Machine-learning estimates

When amorphous Si67Al24Y9 oxynitride with 50% N is calculated with ML-r²SCAN+rVV10 (remark: a learned potential made the glass), the formation energy is -2.09 eV/atom.

We ran ML-DFT (r2SCAN) on Ti4P3 in contact with CdZnTe2(001) and found that its interface energy is 0.79 J/m2.

When NaErCr2O8 in P2/c is calculated with ML-hybrid DFT (HSE06), the ion-clamped dielectric constant is 3.48.

We ran ML-BEEF-vdW, on RPBE's structures on the (331) face of Nb2WMn in Fm-3m and found that its E_ads of CO (BEEF-vdW) is -2.17 eV.

When I4/mcm Ta5Si3(110) on R-3 ZnGeO3(0001) is calculated with ML-r²SCAN+rVV10 with HSE06 band edges (remark: this method failed a lab check), the Schottky barrier to the conduction band is 0.17 eV.

We ran ML-DFT (r2SCAN) on Sr6Si2GeO12 in C2 and found that its hole eff. mass is 6.2 m0.

When CuTiO3 in Cc is calculated with ML-r²SCAN+U and HSE06, the static dielectric constant κ is 24.5.

When Ba3Cu2O6 in Cmmm is calculated with ML-HSE06+D3, the predicted band gap is 1.88 eV.

We ran ML-r²SCAN+rVV10 with HSE06 band edges on the ZrS3 monolayer/Re(10-10) interface (remark: this method failed a lab check) and found that its Schottky barrier to the conduction band is 0.12 eV.

We ran ML-r²SCAN+rVV10 on the Ag(111)/Ni2B(101) interface (remark: this method failed a lab check) and found that its W_sep is 2.76 J/m2.

We ran ML-r²SCAN+rVV10 on a-Mg–Ba–Si–H (19 at.% Mg, 18 at.% Ba, 54 at.% Si and 9 at.% H, 2.463 g/cm3) (remark: a learned potential made the glass) and found that its formation energy is -0.17 eV/atom.

We ran ML-r²SCAN with HSE06's shift on amorphous Nb35Ge35Bi16Mo14 oxide (remark: a learned potential made the glass; this method failed a lab check) and found that its predicted optical band gap (Tauc) is 4.11 eV.

We ran ML-r²SCAN with HSE06 band edges on ZrIr2 in contact with 3C-SiC(100) (remark: this method failed a lab check) and found that its Schottky barrier to the conduction band is 0.66 eV.

When Sc2Co4RhPb in P6/mmm is calculated with ML-DFT (r2SCAN), the Drude plasma energy ħΩ_p is 2.89 eV.

We ran ML-hybrid DFT (HSE06) on the (02-21) face of NaAsF6 in R-3 (from the bulk band edges) and found that its IP is 11.70 eV.

When ZnAl2SeS3 in P1 is calculated with ML-DFT (r2SCAN), the bulk modulus B is 48.9 GPa.